Surrogate-model predictions

| formula | theory | remark | work of separation per unit area [J m-2] |
|---|---|---|---|
| rhombohedral CaPtF₆ (011̄2) with a cubic LaB₆ (111) overlayer | ML-predicted r²SCAN+rVV10 | this method failed a lab check: work of separation | 1.06 |
| cubic YZn (110) with a cubic LuRh₂ (100) overlayer | ML-predicted r²SCAN+rVV10 | - | 3.62 |